La0.53Mg0.42Zr0.05O1.32 glass by ML-r2SCAN+rVV10 (remark: a learned potential made the glass) → dens. 5.3 g cm⁻³
Ge/AlAs0.625Sb0.375 on Zn0.625Cd0.375Se(001) by ML-HSE06 with spin–orbit coupling (remark: this method failed a lab check) → barrier height for holes going from Ge to AlAs0.625Sb0.375 0.8 eV
Mg8O7Te (F-43m) by ML-r2SCAN → bulk modulus B_0 101 GPa
amorphous Si26Ge6Se68 by ML-r2SCAN+rVV10 (remark: a learned potential made the glass) → dens. 3.4 g cm⁻³
fcc palladium, isolated Ga impurity by ML-r2SCAN → solution energy relative to the elemental solute -2.0 eV
ordered Sn0.125Ge0.875O2 (Cmmm), temperature: 300 by ML-r2SCAN → mean κ_lat at room temperature with no phonon–isotope scattering (r2SCAN phonon BTE) 30 W/m·K
As0.22S0.78 glass by ML-HSE06 (remark: a learned potential made the glass) → estimated E_gap (excl. tail states) 2.9 eV
silicon lanthanum magnesium oxynitride glass (La/(Si+La+Mg) = 0.34, Mg/(Si+La+Mg) = 0.15, N/(N+O) = 0.2) by ML-r2SCAN (remark: a learned potential made the glass) → estimated E_g including tail states 3.4 eV
AlAsNiS (Pmm2) by ML-r2SCAN → shear modulus G 31 GPa
Al3LaZn (I-4m2) by ML-r2SCAN → estimated band gap 0.0 eV
InxGa1−xAs (x = 0.8125)/InxAl1−xP (x = 0.8125) heterostructure, (001) orientation, at the in-plane lattice constant of In0.1875Al0.8125Sb by ML-HSE06 with spin–orbit coupling (remark: this method failed a lab check) → barrier height for electrons going from In0.8125Ga0.1875As to In0.8125Al0.1875P 0.7 eV
Ti0.47Co0.4H0.13 glass (2.370 g/cc) by ML-r2SCAN+rVV10 (remark: a learned potential made the glass) → E-modulus 141 GPa